Approximate values from a learned model for real and hypothetical materials (not simulated directly)

ML-r2SCAN+rVV10 run on LaGe6Sb4 (space group P31m) finished: predicted E_gap = 0.00 eV
ML-r²SCAN run on Ba7RaTl4O16 (space group I4/mmm) finished: ΔHf = -1.96 eV per atom
ML-r²SCAN run on amorphous As70Y30 oxynitride with 34% N (remark: a learned potential made the glass) finished: formation energy per atom (ΔEf) = -1.86 eV per atom
an ML model of a dielectric-dependent hybrid + SOC run on junction between BaZr0.25Hf0.75O3 and PbHfO3, pseudomorphic on BiLuO3(001) (remark: this method failed a lab check) finished: ΔEc (PbHfO3 relative to BaZr0.25Hf0.75O3) = -1.21 eV